Formula	Symmetry	Functional	Cell volume per atom [Å³/atom]
RbNi4Se8	R-3m	ML-r2SCAN+U	25.4
MgSb2S4	R-3m	ML-r2SCAN	23.1